Neural-network predictions for real and hypothetical materials (not simulated directly):

Calculations on IrS4Si [R-3c] with ML-r2SCAN+rVV10 yield a states at Fermi level with spin-orbit coupling of 0.637 per eV per atom. Calculations on the monoclinic Ba3As14(010)/tetragonal CuGaTe2(110) heterojunction with ML-r2SCAN+rVV10 with HSE06 band edges yield a conduction offset (film less substrate) of -0.24 eV. Calculations on Al2CaPt2 [P4/nmm] with ML-DFT-r2SCAN yield a predicted band gap with spin-orbit coupling of 0.00 eV. With ML-r2SCAN+U, we obtain for Ca4MnF10 [I4/m] a mean phonon frequency of 253 cm-1.